{"compound": "palladium (Pd)", "system": "dilute Sb solute", "method": "ML-DFT-r2SCAN", "heat of solution ΔH_sol from the pure element [eV]": -1.73}
{"compound": "Zr₃CoNiAuAl₃", "space_group": "P6̄", "method": "ML-DFT-r2SCAN", "estimated band-gap energy [eV]": 0.00}
{"compound": "Sc₂Hf₄Ta₃", "space_group": "P6₃/mcm", "method": "ML-DFT-r2SCAN", "E_form [eV/atom]": 0.12}
{"compound": "CoAl(110) on SnO2(110) (rutile structure)", "method": "ML-r2SCAN+rVV10 with HSE06 band edges", "Schottky barrier to the conduction band [eV]": -0.31}
{"compound": "iridium (Ir)", "space_group": "Fm3̄m", "system": "dilute Pt solute", "method": "ML-DFT-r2SCAN", "heat of solution ΔH_sol from the pure element [eV]": 0.26}
{"compound": "BaNi₂Ga₉ (112̄1) surface", "space_group": "P6/mmm", "method": "ML-DFT-r2SCAN", "specific surface energy [J/m2]": 0.66}
{"compound": "Ca3VN3", "space_group": "Cmcm", "system": "As on N's site", "method": "ML-r2SCAN with HSE06 band edges", "remark": "further charges may be stable", "(1-/0) charge transition level above the VBM [eV]": 1.75}
{"compound": "In₇Cu₃Sn₂Bi₆ (201) surface", "space_group": "Cc", "method": "ML-DFT-r2SCAN", "E_vac − EF [eV]": 4.16}
{"compound": "Mn₄Fe₄SbIr₄Pt₃", "space_group": "P1", "method": "ML-DFT-r2SCAN", "K0 [GPa]": 194}
{"compound": "Tl2Ag2NpS4", "space_group": "C2/m", "method": "ML-DFT-r2SCAN", "E_form [eV/atom]": -0.87}
{"compound": "HfZn₂ on 6H-SiC (0001)", "method": "ML-r2SCAN with HSE06 band edges", "remark": "this method failed a lab check", "Schottky barrier to the conduction band [eV]": 0.75}
{"compound": "monolayer GaS on Nb(110)", "method": "ML-r2SCAN+rVV10", "Wad (unrelaxed) [J/m2]": 4.65}
{"compound": "GeGa4As4Se", "space_group": "R3m", "system": "Sm on Ge's site", "method": "ML-DFT-HSE06", "remark": "further charges may be stable; 4f levels left out", "(0/1+) charge transition level above the VBM [eV]": 0.34}
{"compound": "LiSc₅O₈", "space_group": "P4₃32", "method": "ML-r2SCAN+U", "K0 [GPa]": 143}
{"compound": "K₂YAcO₄", "space_group": "P2/m", "method": "ML-DFT-r2SCAN", "average electron effective mass [mₑ]": 0.58}
{"compound": "monolayer BiOI on Ag(110)", "method": "ML-r2SCAN+rVV10 with HSE06 band edges", "remark": "this method failed a lab check", "Schottky barrier to the conduction band [eV]": -0.61}
{"compound": "melt-quenched amorphous Si₀.₅₂P₀.₂₈Y₀.₂O₂.₀₄", "method": "ML-DFT-r2SCAN", "remark": "a learned potential made the glass", "dielectric constant κ (static)": 5.92}
{"compound": "EuSi2 on AlGaN2(000-1)", "method": "ML-r2SCAN with HSE06 band edges", "remark": "this method failed a lab check", "Schottky barrier to the conduction band [eV]": 1.77}
{"compound": "melt-quenched amorphous Ga₀.₃₂As₀.₂₈Si₀.₂₅Te₀.₁₅", "method": "an ML model of a learned potential", "ρ_mass [g/cc]": 4.63}
{"compound": "Zr (0001)/polar orthorhombic hafnia-structured ZrO₂ (210) interface", "method": "ML-r2SCAN+rVV10 with HSE06 band edges", "Schottky barrier to the conduction band [eV]": 1.08}
{"compound": "SrGaCl₅", "space_group": "C2/c", "method": "ML-r2SCAN+U and HSE06", "ε(0)": 5.65}
{"compound": "dibarium trisilicate (Ba₂Si₃O₈)", "space_group": "P2₁/c", "system": "germanium-for-silicon substitution (GeSi), in the growth environment that most promotes this defect", "method": "ML-r2SCAN with HSE06 band edges", "remark": "further charges may be stable", "formation energy (EF = Eg/2) [eV]": 0.55}
{"compound": "SrCa₄P₈", "space_group": "C2/m", "system": "iron-for-phosphorus substitution (FeP), in the growth environment that most promotes this defect", "method": "ML-r2SCAN with HSE06 band edges", "remark": "further charges may be stable", "formation energy (EF = Eg/2) [eV]": 2.14}
{"compound": "amorphous Fe42B43Zr15", "method": "ML-DFT-r2SCAN", "remark": "a learned potential made the glass; the modulus is about 15% above a fully relaxed glass's", "Young's modulus [GPa]": 201}